# Surrogate-model predictions (not calculations)

ML-r²SCAN+rVV10 predicts that amorphous Si₀.₅₉Lu₀.₂₅Ti₀.₁₆O₁.₈₈ (remark: a learned potential made the glass) has a Young's modulus of 80 GPa.

ML-r2SCAN gives amorphous Fe₀.₃₅Co₀.₁Si₀.₁B₀.₄₅ (remark: a learned potential made the glass; the modulus is about 15% above a fully relaxed glass's) a Young's modulus of 220 GPa.

ML-r²SCAN+rVV10 predicts that amorphous Si62Se13Te25 (remark: a learned potential made the glass) has a Young's modulus of 42.6 GPa.

ML-r²SCAN+rVV10 gives amorphous As58Sb9Sn13Te20 (remark: a learned potential made the glass) a Young's modulus of 30.4 GPa.

ML-r2SCAN gives amorphous Ni₀.₆₅Ta₀.₃₅ (remark: a learned potential made the glass; the modulus is about 15% above a fully relaxed glass's) a Young's modulus of 149 GPa.

ML-r²SCAN+rVV10 gives amorphous Sb30Ge10Se60 (remark: a learned potential made the glass) a Young's modulus of 18.0 GPa.

ML-r²SCAN+rVV10 gives amorphous Ta₀.₇₄Hf₀.₁₅Al₀.₁₁O₂.₃₁ (remark: a learned potential made the glass) a Young's modulus of 99 GPa.

ML-r²SCAN+rVV10 gives amorphous As₀.₀₆Te₀.₄₇Se₀.₄₇ (remark: a learned potential made the glass) a Young's modulus of 16.5 GPa.

ML-r²SCAN+rVV10 predicts that amorphous Ta37W37Ga26 oxide (remark: a learned potential made the glass) has a Young's modulus of 54 GPa.

ML-r²SCAN+rVV10 gives amorphous Ge₀.₄₅Si₀.₃Se₀.₂₅ (remark: a learned potential made the glass) a Young's modulus of 68 GPa.

ML-r²SCAN+rVV10 gives amorphous silicon-carbon-hydrogen (24 at.% Si, 28 at.% C and 48 at.% H, 2.100 g/cm3) (remark: a learned potential made the glass) a Young's modulus of 115 GPa.

ML-r²SCAN+rVV10 gives amorphous Ti-N (50 at.% N, balance Ti, 2.510 g/cm3) (remark: a learned potential made the glass) a Young's modulus of 227 GPa.